Estimates for ideal, clean interfaces

* orthorhombic CaAg(010) on an orthorhombic Fe3C(010) substrate: ML-predicted r2SCAN+rVV10 work of separation per unit area 2.3 J/m^2
* orthorhombic ZrPtGe(100) on a face-centered cubic Pb(100) substrate: ML-predicted r2SCAN+rVV10 work of separation per unit area 2.2 J/m^2
* Fddd TiGe2(111) on Fm-3m Pt(100): ML-predicted r2SCAN+rVV10 work of separation per unit area 3.9 J/m^2
* Fd-3m Ti2C(100) on Fm-3m HoTe(100): ML-predicted r2SCAN+rVV10 work of separation per unit area 1.8 J/m^2